Neural-network predictions for possibly hypothetical materials:

ML-DFT (r2SCAN) run on La3PoO in #62, (101) face finished: electron work function = 2.73 eV
ML-DFT (r2SCAN) run on YMnScGaO6 in #157 finished: electron effective mass = 2.13 m0
ML-r2SCAN+rVV10 run on Sr8Sb4OF2 in #49 finished: mh* = 0.49 m0
ML-DFT (r2SCAN) run on Ti2Fe4GaAs in #123, (001) face finished: adsorption energy of NH calculated with the r²SCAN functional = -1.70 eV
ML-DFT (r2SCAN) run on Pa3Ru2MoSn3 in P-62m finished: heat of formation = -0.40 eV per atom
an ML model of a dielectric-dependent hybrid + SOC run on SrSnO3/KTaO3 on La0.5Bi0.5Ga0.25Sc0.75O3(001) (remark: this method failed a lab check) finished: valence band offset (SrSnO3 relative to KTaO3) = -0.47 eV
ML-r2SCAN+rVV10 with HSE06 band edges run on AgCu2PS4(010) deposited on Gd2Ti2O7(110) (remark: 4f levels left out) finished: valence band offset (AgCu2PS4 relative to Gd2Ti2O7) = 2.03 eV
ML-DFT (r2SCAN) run on NdV2Ga4 in #139 finished: ωp = 2.25 eV
ML-r2SCAN+D3 run on Ge49Se25Te17Si9 glass (remark: a learned potential made the glass) finished: formation energy per atom = -0.02 eV per atom
ML-DFT (r2SCAN) run on K2SnF6 in P-3m1, (11-22) surface finished: E_surf = 0.25 J/m2
ML-hybrid DFT (HSE06) run on Ca3Ag3S2OF3 in #31 finished: high-frequency dielectric constant ε∞ = 4.32
ML-DFT (r2SCAN) run on CsRb3Na2Al2F12 in #225 finished: electron effective mass = 0.50 m0
ML-r2SCAN+rVV10 run on Ti0.82Hf0.18O2 glass (remark: a learned potential made the glass) finished: density = 5.04 g/cc
ML-DFT (r2SCAN) run on Ra3ZnAl4O10 in #29, (010) face finished: E_vac − E_VBM = 4.05 eV
ML-DFT (r2SCAN) run on BaCr2In4O10 in #15 finished: shear elastic modulus = 75 GPa
ML-DFT (r2SCAN) run on SrTa4C4 in I4/m finished: predicted band gap = 0.00 eV